{"formula": "P63/mmc Ti2GaC(0001) on P-31m CaSb2O6(10-11)", "xc": "ML-r2SCAN+rVV10", "remark": "this method failed a lab check", "work of separation per unit area [J m⁻²]": 5.3}
{"formula": "triclinic lanthanum zirconium oxide La₄Zr₃O₁₂", "sg": "P1", "case": "F at the O position (F_O)", "xc": "ML-r2SCAN with HSE06 band edges", "remark": "further charges may be stable", "(0/+) defect level above the top of the valence band [eV]": 4.6}